Machine-learning estimates, not calculations

formula  method  remark  W_sep [J/m2]
I4/mmm titanium trialuminide (001) on top of Fm-3m PtSn2(111)  surrogate r2SCAN+rVV10  -  2.07
I4/mmm strontium orthotitanate (110) on top of P63/mmc lanthanum fluoride selenide (10-12)  surrogate r2SCAN+rVV10  -  1.16
Ti(0001) on La2SiO5(100) (X1 oxyorthosilicate structure)  surrogate r2SCAN+rVV10  this method failed a lab check: a work of adhesion's change between two substrates  1.79
Pa-3 ruthenium ditelluride (111) on top of Pnma lead chloride (001)  surrogate r2SCAN+rVV10  -  0.38